Al0.1875Ga0.8125As0.8125P0.1875/In0.125Ga0.875As on In(001) was studied in ML-HSE06 + spin-orbit coupling (remark: this method failed a lab check), where its electron barrier from the first layer into the second equals -0.26 eV.

the interface of Hg0.375Cd0.625Te0.625Se0.375 with Al0.125Ga0.875As0.25P0.75, strained to GaAs (110) was studied in ML-HSE06 + spin-orbit coupling (remark: this method failed a lab check), where its electron barrier from the first layer into the second equals 0.97 eV.